Calculated results with some random noise added

{"compound": "bulk hexagonal BN", "system": "Be substituting for B and a vacancy left by a missing B atom side by side", "method": "approximate HSE06", "remark": "Be_B–v_B(0) can rearrange into a lower defect; Be_B–v_B(0) has rearranged away from the named sites; Be_B–v_B can rearrange into a lower defect; v_B can rearrange into a lower defect", "binding energy with pair and constituents neutral [eV]": 2.21}
{"compound": "cubic GaSb", "system": "Be on Ga's site next to interstitial H", "method": "approximate HSE06", "equilibrium binding energy at mid-gap [eV]": 0.34}
{"compound": "hafnon, HfSiO4", "system": "silicon replacing a hafnium atom next to substitutional yttrium on the hafnium sublattice", "method": "approximate HSE06", "binding energy (positive if they attract) (Si_Hf(-2) + Y_Hf(-1) → Si_Hf–Y_Hf(-3)) [eV]": -0.46}
{"compound": "monoclinic ZrO2", "system": "Ca substituting for Zr directly beside Ca at a site normally held by Zr", "method": "approximate HSE06", "remark": "the host may rearrange around Ca_Zr–Ca_Zr(+1); a lower state of Ca_Zr–Ca_Zr(+1) may be missing; the host may rearrange around Ca_Zr(0)", "fixed-charge binding energy (q = +1) [eV]": 0.18}
{"compound": "cubic diamond (C)", "system": "Si on C's site next to interstitial C", "method": "approximate HSE06", "binding energy for all-neutral constituents [eV]": 0.98}
{"compound": "β-Ga2O3", "space_group": "C2/m", "system": "S atom occupying an O site next to Si at a Ga site", "method": "approximate HSE06", "complex binding energy, S_O(0) + Si_Ga(+1) → S_O–Si_Ga(+1) [eV]": -0.94}
{"compound": "rutile GeO2", "space_group": "P42/mnm", "system": "nearest-neighbor pair of Si in place of one Ge atom and Al substituting for Ge", "method": "approximate HSE06", "binding energy when E_F lies at the valence band's top [eV]": 0.1}
{"compound": "sphalerite ZnSe", "system": "nitrogen substituting for selenium next to a missing zinc atom", "method": "approximate HSE06", "remark": "N_Se–v_Zn can rearrange into a lower defect", "pair binding energy for a Fermi level at mid-gap [eV]": -0.27}